Estimated by a model fitted to DFT

ML-r2SCAN+rVV10 predicts that orthorhombic CaZrO$_{3}$(010) with a rock-salt ThP(100) overlayer (remark: this method failed a lab check: work of separation) has a separation work of 1.9 J/m².
ML-r2SCAN+rVV10 predicts that Cmcm CrB(010) on P6/mmm YB2(11-20) has a separation work of 3.9 J/m².
ML-r2SCAN+rVV10 gives P2/c ScNbO4(010) on R-3m BaSiF6(10-10) a separation work of 0.6 J/m².
ML-r2SCAN+rVV10 gives cubic TlBr(110) with an orthorhombic NiGe(101) overlayer (remark: this method failed a lab check: work of separation) a separation work of 0.9 J/m².
ML-r2SCAN+rVV10 predicts that hexagonal AuSn(10$\bar{1}$1) with a hexagonal Ru(0001) overlayer has a separation work of 2.9 J/m².
ML-r2SCAN+rVV10 predicts that monoclinic SrAl$_{4}$O$_{7}$(110) with an orthorhombic Pd$_{3}$Te$_{2}$(010) overlayer (remark: this method failed a lab check: work of separation) has a separation work of 1.3 J/m².
ML-r2SCAN+rVV10 predicts that TiN(001) on MoSi2(110) (molybdenum disilicide structure) (remark: this method has passed no lab check, and failed one on pairs that react) has an ideal work of separation (W$_{sep}$) of 2 J/m².
ML-r2SCAN+rVV10 predicts that cubic LaS(100) with a cubic NiAl(110) overlayer has a separation work of 1.9 J/m².
ML-r2SCAN+rVV10 gives fcc Rh(111) with a hexagonal Nb$_{2}$AlC(0001) overlayer a separation work of 6.1 J/m².
ML-r2SCAN+rVV10 gives WC-type ZrTe(10$\bar{1}$0) with an orthorhombic Cu$_{2}$GeTe$_{3}$(101) overlayer a separation work of 0.5 J/m².
ML-r2SCAN+rVV10 predicts that tetragonal Ti$_{2}$N(110) with an α-Ti$_{2}$Se(100) overlayer has a separation work of 3.5 J/m².
ML-r2SCAN+rVV10 predicts that α-Pt$_{2}$Si(101) with a hexagonal MnAs(10$\bar{1}$1) overlayer has a separation work of 2.1 J/m².
ML-r2SCAN+rVV10 gives L12 ScRh$_{3}$(110) with a cubic YPd$_{3}$(100) overlayer a separation work of 3.7 J/m².
ML-r2SCAN+rVV10 predicts that olivine-type BeAl$_{2}$O$_{4}$(100) with a cubic ScPt(110) overlayer (remark: this method failed a lab check: work of separation) has a separation work of 2.7 J/m².
ML-r2SCAN+rVV10 predicts that orthorhombic Sr$_{2}$Ge(001) with a rhombohedral LiPb(10$\bar{1}$1) overlayer (remark: this method failed a lab check: work of separation) has a separation work of 1 J/m².
ML-r2SCAN+rVV10 gives trigonal CaMg$_{2}$N$_{2}$(10$\bar{1}$1) with a CrB-type TaB(010) overlayer (remark: this method failed a lab check: work of separation) a separation work of 1.9 J/m².
ML-r2SCAN+rVV10 gives monoclinic XeF$_{3}$(10$\bar{1}$) with a tetragonal TiAl(001) overlayer (remark: this method failed a lab check: work of separation) a separation work of 7.4 J/m².
ML-r2SCAN+rVV10 predicts that orthorhombic Ir$_{2}$Si(001) with a cubic Fe(111) overlayer has a separation work of 4.1 J/m².
ML-r2SCAN+rVV10 predicts that P4/mcc NbTe4(100) on F-43m CdTe(110) (remark: this method failed a lab check: work of separation) has a separation work of 0.3 J/m².
ML-r2SCAN+rVV10 gives Imm2 SrSi6N8(110) on F-43m HoNiSb(110) a separation work of 2.3 J/m².
ML-r2SCAN+rVV10 predicts that cubic TiIr$_{3}$(110) with a β′-TaRu(101) overlayer has a separation work of 5.6 J/m².
ML-r2SCAN+rVV10 gives I4/m Hf5Te4(110) on I-42d CuBSe2(110) (remark: this method failed a lab check: work of separation) a separation work of 0.7 J/m².
ML-r2SCAN+rVV10 predicts that rhombohedral RhF$_{3}$(01$\bar{1}$2) with a monoclinic Sr$_{2}$B$_{2}$O$_{5}$(101) overlayer has a separation work of 0.9 J/m².
ML-r2SCAN+rVV10 predicts that Ga(010) on Li2SiO3(100) (lithium metasilicate structure) (remark: this method failed a lab check: a work of adhesion's change between two substrates) has an ideal work of separation (W$_{sep}$) of 0.3 J/m².